amorphous Si38B36Al26 oxynitride with 18% N by ML-r2SCAN with HSE06's shift (remark: a learned potential made the glass; this method failed a lab check) => estimated Tauc gap 5.88 eV
Ag4Zn2Al3 in P63/mmc, (20-21) surface by ML-r²SCAN => surface energy 0.92 J/m2
KAcTi2Bi2O2 in P4/nmm by ML-r2SCAN+rVV10 => shear modulus 27.2 GPa
SrCaP4O12 in P21/c by ML-r²SCAN => hole mass 20.7 m_e
Sc6ZnSi2S14 in P3 by ML-HSE06 => electronic permittivity 6.76
non-crystalline arsenic-antimony-sulfur (21 at.% As, 62 at.% Sb and 17 at.% S) by ML-r2SCAN with HSE06's shift (remark: a learned potential made the glass; this method failed a lab check) => estimated Tauc gap 0.31 eV
P63/mmc MoS2(0001)/Pnma BaCO3(001) junction by ML-r2SCAN+rVV10 with HSE06 band edges => valence offset (film less substrate) 0.16 eV
beta-Ca3Al2N4, Li-on-Ca substitution by ML-r2SCAN with HSE06 band edges (remark: further charges may be stable) => transition level above valence band (0/-1) 0.46 eV
Ca3MgO4 in Cmmm, N-on-O substitution by ML-HSE06 (remark: further charges may be stable) => transition level above valence band (0/-1) 2.39 eV
amorphous Na60Ge27W13 oxide by ML-r2SCAN+rVV10 (remark: a learned potential made the glass) => Young's modulus 42.7 GPa
amorphous Ga47Y31La22 oxynitride with 27% N by an ML model of a learned potential => density 5.10 g/cm³
junction between InSb and InAs, strained to GaAs (001) by ML-HSE06+SOC (remark: this method failed a lab check) => hole barrier from the first layer into the second 1.11 eV